Task: estimate the ML-r²SCAN+rVV10 result for Ag₂Br₁₃ (P1̄, No. 2).
Answer: ΔE_f -0.11 eV/atom

Q: What does ML-r²SCAN give for Si₀.₅₃Sr₀.₂₆Y₀.₁₄Ti₀.₀₇O₁.₆₇ glass (remark: a learned potential made the glass)?
A: The per-atom formation energy is -3.20 eV/atom.

Task: estimate the ML-r²SCAN result for Sc₃Co₂Zn (P4/mmm, No. 123).
Answer: ΔE_f -0.33 eV/atom

Q: What does ML-r²SCAN give for La₃Ga₂CrO₉ (P1, No. 1)?
A: The shear modulus is 86 GPa.

Task: estimate the ML-r²SCAN+rVV10 with HSE06 band edges result for a substitutional Si impurity at the B site in BPS₄ (I222, No. 23) (remark: further charges may be stable).
Answer: (0/-) thermodynamic transition level above the valence band edge 2.34 eV

Task: estimate the ML-r²SCAN result for Ti2TaN2 (R-3m).
Answer: ΔE_f -1.49 eV/atom

Task: estimate the ML model of the study of adsorption in HSE06+D4 (starting from r²SCAN's structures) result for the (0001) face of Nb₃Rh₆Hg₂B₁₆ (R3̄m, No. 166).
Answer: O* adsorption energy ΔE_ads (hybrid DFT, HSE06+D4) 2.18 eV

Task: estimate the ML-r²SCAN result for a HfIr/amorphous HfO₂ stack (remark: a learned potential made the glass; this method failed a lab check).
Answer: effective metal work function 3.75 eV

Q: What does ML-HSE06 give for a native N interstitial in MgAlGeN₃ (Cc, No. 9) (remark: further charges may be stable)?
A: The (+/0) thermodynamic transition level above the valence band edge is 1.82 eV.

Q: What does ML-r²SCAN give for FrNaAu₂ (Fm3̄m, No. 225)?
A: The ΔE_f is -0.21 eV/atom.

Task: estimate the ML-r²SCAN result for Ru₂PtS₆ (P321, No. 150).
Answer: Drude plasma energy ħΩ_p 1.07 eV

Q: What does ML-r²SCAN give for a neutral P vacancy defect in Ga₇AlP₈ (F4̄3m, No. 216) (P-rich)?
A: The E_f is 4.12 eV.

Task: estimate the ML-HSE06 result for a substitutional B impurity at the Si site in Si₃N₄ (P31c, No. 159) (remark: further charges may be stable).
Answer: (0/-) thermodynamic transition level above the valence band edge 0.88 eV

Task: estimate the ML model of a dielectric-dependent hybrid + spin-orbit coupling result for the La₀.₅Bi₀.₅Al₀.₇₅In₀.₂₅O₃/BaₓSr₁₋ₓTiO₃ (x = 0.5) interface, (001) orientation, at the in-plane lattice constant of LaAlO₃ (remark: this method failed a lab check).
Answer: conduction band offset ΔE_c (positive if lower in the first layer) -1.10 eV

Task: estimate the ML-r²SCAN result for tin in palladium at 600 K.
Answer: free energy of solute segregation to grain boundaries -0.24 eV

Q: What does ML-r²SCAN give for the (100) surface of KNdO2 (I41/amd) (from the bulk band edges) (remark: 4f levels left out)?
A: The ionization potential (IP) is 3.98 eV.

Q: What does ML-r²SCAN with HSE06 band edges give for a Be vacancy defect in BeCaGe₂As₄ (I4̄, No. 82) (remark: further charges may be stable)?
A: The (0/-) thermodynamic transition level above the valence band edge is 0.09 eV.

Q: What does ML-r²SCAN give for the (11-26) surface of Ca5Cd3O8 (R-3m)?
A: The E_surf is 0.90 J/m^2.

Task: estimate the ML-r²SCAN result for Sc₁₈CrIrC₁₂ (P3m1, No. 156).
Answer: Drude plasma energy ħΩ_p 1.33 eV

Q: What does ML-r²SCAN+rVV10 with HSE06 band edges give for F-43m AlP(110) on R-3c Al2O3(0001)?
A: The valence band offset ΔE_v (positive if lower in the substrate) is 2.70 eV.

Task: estimate the ML-r²SCAN+rVV10 with HSE06 band edges result for 1L-ZrSe₂ in contact with Cd(101̄0) (remark: this method failed a lab check).
Answer: n-type barrier height 0.23 eV

Q: What does ML-r²SCAN give for La₅NiPd₄ (P4/mmm, No. 123)?
A: The Drude plasma energy ħΩ_p is 4.96 eV.

Task: estimate the ML-r²SCAN, from the Fermi surface result for SrHgCu₄ (P6̄m2, No. 187).
Answer: ⟨ω_p⟩ 5.68 eV

Task: estimate the ML-r²SCAN with HSE06 band edges result for YSn₃ on top of Ga₂AsSb(110) (remark: this method failed a lab check).
Answer: n-type barrier height 0.10 eV